Predictions of a model fitted to DFT (not first-principles results).

Within ML-r²SCAN+rVV10 with HSE06 band edges, Fm-3m Ar(111) on R-3m SnSb2Te4(0001) is found to have a VBO (Ar relative to SnSb<sub>2</sub>Te<sub>4</sub>) of -6.26 eV.
Sn₀.₇₁Ga₀.₂₁Mg₀.₀₈O₁.₈₁₅ glass was studied in ML-r2SCAN (remark: a learned potential made the glass), where its ε(0) equals 13.9.
largely disordered Al3Ga on amorphous SiO2 was studied in ML-r2SCAN (remark: a learned potential made the glass; this method failed a lab check), where its effective work function equals 3.89 eV.
Within ML-HSE06, a (001) slab of tetragonal FeSn<sub>2</sub>Ge<sub>6</sub>O<sub>12</sub> (I4mm) (from the bulk band edges) is found to have a VBM depth below vacuum of 5.19 eV.
trigonal YTiNbGaNi<sub>4</sub> (P3m1) was studied in ML-r²SCAN+rVV10, where its bulk modulus K equals 149 GPa.
A (001)-oriented surface of ZnFe$_{5}$B$_{2}$ (I4/mcm) was studied in ML-r2SCAN, where its surface energy equals 2.04 J/m2.
Within ML-r2SCAN, trigonal Ta<sub>5</sub>Mn<sub>6</sub>Fe<sub>2</sub>Pd (P-31m) is found to have a predicted energy band gap of 0.00 eV.
Chlorine at the sulfur position in hexagonal beta-CuSCN was studied in ML-DD-RSH-CAM (remark: further charges may be stable), where its ε(0/-1) − E<sub>v</sub> equals 2.13 eV.